Crystal & Space group & System & Theory & Result \\
\hline
AgBe2GaS4 & I-42m & Ag and Be on each other's sites, charge: 0 & ML-r²SCAN & energy cost of swapping two nearby atoms 0.5 eV \\
monoclinic La$_{2}$CuSe$_{4}$ & P2$_{1}$/m & - & ML-r2SCAN+rVV10 & estimated bandgap 0.0 eV \\